Surrogate-model predictions

We ran surrogate r2SCAN+rVV10 on a PtAl (111)/MoSe2 (0001) stack (remark: this method failed a lab check: work of separation) and found that its work of separation is 0.99 J m-2.